Rough figures, taken from calculations and perturbed at random

Within approximate HSE, Ti on Hf's site next to interstitial N in monoclinic HfO2 (P21/c) (remark: Ti_Hf–N_i can rearrange into a lower defect) is found to have a transition level above valence band (+2/+1) of 1.99 eV.

Sc on Zr's site next to Ta on Zr's site in monoclinic ZrO2 (P21/c) was studied in approximate HSE, where its binding energy (positive if they attract) (between neutral defects) equals 4.36 eV.